Task: estimate the ML-PBEsol+U result for Ca2HfPtO6 (space group P2_1/c).
Answer: static ε_r 18

Task: estimate the ML-r2SCAN and r2SCAN+rVV10 result for Ag2CdSiTe4 (space group I-4).
Answer: static ε_r 11

Task: estimate the ML-r2SCAN+rVV10 result for SrAg2GeS4 (space group I-42m).
Answer: static ε_r 12

Q: What does ML-r2SCAN and HSE06 give for Cr(IO3)2 (space group P2_1)?
A: The static ε_r is 9.

Q: What does ML-r2SCAN meta-GGA give for LiBiTe2 (space group Fd-3m)?
A: The static ε_r is 97.

Task: estimate the ML-r2SCAN meta-GGA result for MnTiO3 (space group R-3).
Answer: static ε_r 23

Q: What does ML-r2SCAN and HSE06 give for Ca2MnZr3O9 (space group P-3)?
A: The static ε_r is 19.

Task: estimate the ML-r2SCAN and r2SCAN+rVV10 result for Al2SGe (space group P-4m2).
Answer: static ε_r 11

Task: estimate the ML-r2SCAN meta-GGA result for KCl (space group P6_3/mmc).
Answer: static ε_r 5.0

Q: What does ML-r2SCAN meta-GGA give for Bi4V2O11 (space group P-1)?
A: The static ε_r is 43.

Q: What does ML-r2SCAN and r2SCAN+rVV10 give for Rb10Sc3Bi3Te13Se (space group P-1)?
A: The static ε_r is 13.

Task: estimate the ML-r2SCAN meta-GGA result for BAl3N4 (space group Cm).
Answer: static ε_r 10

Q: What does ML-r2SCANh give for Mg2Ti3O8 (space group P63mc)?
A: The static ε_r is 34.

Q: What does ML-r2SCAN meta-GGA give for LiPMoO6 (space group P-421m)?
A: The static ε_r is 13.

Task: estimate the ML-r2SCAN and r2SCAN+rVV10 result for Rb2SmHoSe4 (space group Pm-3n).
Answer: static ε_r 14

Task: estimate the ML-r2SCAN meta-GGA result for BaAgGaF6 (space group P-3).
Answer: static ε_r 10

Task: estimate the ML-r2SCAN+D4 result for BP (space group Fmm2).
Answer: static ε_r 9

Task: estimate the ML-r2SCAN meta-GGA result for NaAl3AgRh3F20 (space group R-3).
Answer: static ε_r 5.5

Task: estimate the ML-r2SCAN meta-GGA result for YAcBe2O5 (space group C2).
Answer: static ε_r 25

Q: What does ML-r2SCAN, with HSE06's ε∞ give for YAl6Bi3O15 (space group C2/c)?
A: The static ε_r is 16.

Q: What does ML-r2SCAN and r2SCAN+rVV10 give for C2O3 (space group P2_12_12_1)?
A: The static ε_r is 3.6.

Q: What does ML-r2SCAN and HSE06 give for LiRhP4O12 (space group Pm-3m)?
A: The static ε_r is 5.5.

Q: What does ML-r2SCAN meta-GGA give for K2Sr2Ti2O7 (space group P-3)?
A: The static ε_r is 11.

Q: What does ML-r2SCAN+U, with HSE06's ε∞ give for RaSr2Sc2Cu2PtO10 (space group Cm)?
A: The static ε_r is 17.